Machine-learning estimates, not calculations

| crystal | method | remark | ideal work of separation [J/m2] |
|---|---|---|---|
| ZrSi2(021) (Cmcm)/TaP(103) (I4_1md) | surrogate r2SCAN+rVV10 | - | 2.01 |
| TlInTe2(100) (I4/mcm)/AlPO4(0001) (P3_121) | surrogate r2SCAN+rVV10 | - | 0.39 |
| Pt2B(0001) (P6_3/mmc)/Au(110) (Fm-3m) | surrogate r2SCAN+rVV10 | - | 2.92 |
| Fm-3m NdSe(100) on P-31m BaSb2O6(11-20) | surrogate r2SCAN+rVV10 | this method failed a lab check: work of separation | 2.48 |
| FeP2(010) (Pnnm)/SiO2(101) (I-42d) | surrogate r2SCAN+rVV10 | - | 1.75 |
| MgPd(111) (Pm-3m)/PbSe(111) (Fm-3m) | surrogate r2SCAN+rVV10 | this method failed a lab check: work of separation | 1.42 |
| Ti5Se4(100) (I4/m)/Cs2SnCl6(111) (Fm-3m) | surrogate r2SCAN+rVV10 | this method failed a lab check: work of separation | 0.44 |
| Tm(10-11) (P6_3/mmc)/FeRh(111) (Pm-3m) | surrogate r2SCAN+rVV10 | - | 3.75 |
| Hf3Ge(110) (P4_2/n)/WO3(001) (P4/nmm) | surrogate r2SCAN+rVV10 | this method failed a lab check: work of separation | 3.47 |
| AlSb(110) (F-43m)/Sc2Se3(001) (Fddd) | surrogate r2SCAN+rVV10 | - | 0.52 |
| Ag(100) (Fm-3m)/PtSi(100) (Pnma) | surrogate r2SCAN+rVV10 | - | 2.33 |
| MgBe2N2(0001) (P-3m1)/ZnTiO3(0001) (R-3) | surrogate r2SCAN+rVV10 | - | 1.88 |
| InP(110) (F-43m)/RbI(110) (Fm-3m) | surrogate r2SCAN+rVV10 | - | 0.32 |
| NdTe(100) (Fm-3m)/Ba2PdF6(100) (Cmce) | surrogate r2SCAN+rVV10 | this method failed a lab check: work of separation | 1.51 |
| TaP(001) (I4_1md)/ZrGe2(010) (Cmcm) | surrogate r2SCAN+rVV10 | - | 4.38 |
| Tl(0001) on SrO-ended SrTiO3(001) (cubic perovskite structure) | surrogate r2SCAN+rVV10 | this method failed a lab check: a work of adhesion's change between two substrates | 0.49 |